Machine-learning estimates for materials that may not exist (not simulated directly)

Calculations on Ba₂CaAuSi₂ [#72] with ML-r²SCAN yield a net magnetization of 0.013 μB per atom.